Estimated by a model fitted to DFT

formula  space group  system  method  remark  result
ZnTe  F-43m  F on Te's site next to P on Zn's site  estimated HSE06  -  stabilization energy of the pair in F_Te(+1) + P_Zn(-1) → F_Te–P_Zn(0) 1.27 eV
hafnon (HfSiO4)  -  C on Hf's site next to a vacancy of Hf  ML-HSE06  shallow levels aren't counted  transition level below conduction band (+2/+1) 6.74 eV
cubic Sc2O3  Ia-3  Sr_Sc-Li_i pair  surrogate HSE06  -  binding energy (positive if they attract) (Sr_Sc(-1) + Li_i(-1) → Sr_Sc–Li_i(-2)) -0.05 eV
zinc-blende CdTe  F-43m  Ag on Cd's site next to Na on Cd's site  surrogate HSE06  -  binding energy (positive if they attract) (Ag_Cd(-1) + Na_Cd(-1) → Ag_Cd–Na_Cd(-2)) -0.27 eV
β-Ga2O3  -  complex of Mo substituting for Ga and Ni on the Ga sublattice at nearest-neighbour separation  ML-predicted HSE06  -  binding energy (Fermi level at the conduction band's bottom) 0.05 eV
InGaZnO4  P2/m  La on In's site next to Re on Ga's site, an ordered alloy  ML-estimated HSE06  -  complex binding energy for total charge +1 0.15 eV
3C-SiC  -  complex of P replacing a C atom and a Sb_Si substitution  ML-predicted HSE06  shallow levels aren't counted  +2/+1 charge-state transition energy above the VBM 2.02 eV
wurtzite GaN  P63mc  Hf substituting for Ga paired with Fe occupying one Ga site at nearest-neighbour distance  ML-estimated HSE06  shallow levels aren't counted  +1/0 charge-state transition energy above the VBM 2.14 eV
Si  -  Cl atom at an interstitial site in charge state -1, diamond-cubic  surrogate r2SCAN  -  long-range migration barrier 1.1 eV
alpha-Al2O3  -  F on O's site next to Te on O's site  estimated HSE06  shallow levels aren't counted  +2/+1 level relative to the VBM 1.68 eV
ZrSiO4  I41/amd  Hf atom occupying a Zr site next to Na on the Si site  ML-estimated HSE06  -  binding energy (positive if they attract) (Hf_Zr(0) + Na_Si(-2) → Hf_Zr–Na_Si(-2)) 0.32 eV
alpha-SnO  -  V_Sn vacancy beside Li replacing a Sn atom  ML-predicted HSE06  shallow levels aren't counted  -2/-3 level, VBM-referenced 0.36 eV
o-HfO2  Pca21  nearest-neighbor pair of a Na atom occupying a Hf site and C in place of one O atom  estimated HSE06  shallow levels aren't counted  ε(+1/0) − E_V 3.64 eV
Ag  Fm-3m  Pt_Ag–V_Ag complex, fcc  estimated r2SCAN  -  kinetic barrier to long-range diffusion 0.86 eV
diamond  -  Sn on the C sublattice next to an extra Ni atom between lattice sites  surrogate HSE06  shallow levels aren't counted  ε(0/-1) referenced to the valence band edge 4.18 eV
α-quartz SiO2  -  substitutional tellurium on the oxygen sublattice paired with an oxygen atom at an interstitial site  ML-HSE06  -  fixed-charge binding energy for Te_O(0) + O_i(-1) → Te_O–O_i(-1) 1.99 eV
2H-MoS2  -  Ba on Mo's site next to Re on Mo's site  estimated HSE06  -  binding energy (positive if they attract) (Fermi level at mid-gap) 0.97 eV
wurtzite AlN  -  I_N substitutional defect immediately neighbouring a single C atom replacing N  surrogate HSE06  -  equilibrium binding energy at the valence band's top -1.06 eV
anatase TiO2  -  F_i in the -1 charge state  estimated HSE06  -  diffusion barrier 0.55 eV
Hf0.5Zr0.5O2 in hafnia's polar orthorhombic form, with Hf and Zr in alternate (001) planes  -  Sr at a site normally held by Hf and the Ti-on-Hf substitution on neighbouring sites  ML-estimated HSE06  -  pair binding energy (Sr_Hf(-2) + Ti_Hf(-2) → Sr_Hf–Ti_Hf(-4)) -0.52 eV
GaP  -  interstitial W atoms in the +2 charge state, zinc-blende  ML-estimated r2SCAN  -  migration barrier 1.46 eV
2H-WS2  P63/mmc  V_S defect in the first coordination shell of the As_S substitutional defect  ML-HSE06  shallow levels aren't counted  ε(0/-1) referenced to the valence band edge 0.48 eV
zinc-blende InP  F-43m  Hf atom occupying an In site paired with a N interstitial  ML-predicted HSE06  shallow levels aren't counted  +2/+1 transition level relative to the CBM (downward) 1.23 eV
ZnS  F-43m  vacancy-assisted Zr on Zn sites (with V_Zn), q = -2, zinc-blende  ML-estimated r2SCAN  -  rate-limiting migration barrier 1.68 eV
NiSi2  Fm-3m  Ba migration by the vacancy mechanism, fluorite-type, on Si's site, paired with a vacancy of Si  ML-predicted r2SCAN  -  migration enthalpy 2.11 eV
m-ZrO2  -  La_Zr-Zr_i complex  ML-HSE06  shallow levels aren't counted  transition level for -1/-2 relative to the VBM 5.11 eV
germanium  -  nearest-neighbour configuration of S occupying one Ge site and an interstitial Li atom  estimated HSE06  shallow levels aren't counted  +1/-1 level relative to the VBM 0.73 eV
BN  F-43m  V_N vacancy next to an extra, interstitial Fe atom  surrogate HSE06  shallow levels aren't counted  transition level above valence band (+2/+1) 2.02 eV
bixbyite In2O3  -  calcium substituting for indium paired with a H_i interstitial  ML-HSE06  shallow levels aren't counted  energy of the +1/0 transition below the conduction band bottom 2.27 eV
c-BAs  -  F on As's site next to interstitial O  ML-HSE06  -  defect-pair binding energy for F_As(-2) + O_i(0) → F_As–O_i(-2) 1.46 eV
CaF2  Fm-3m  Sn in interstitial configuration carrying total charge +4, fluorite-type  ML-predicted r2SCAN  -  energy barrier for diffusion (excluding formation) 2.69 eV
rock-salt MgO  -  Ga atom occupying a Mg site next to a Ni atom occupying a Mg site  ML-predicted HSE06  shallow levels aren't counted  ε(+2/+1) referenced to the valence band edge 0.91 eV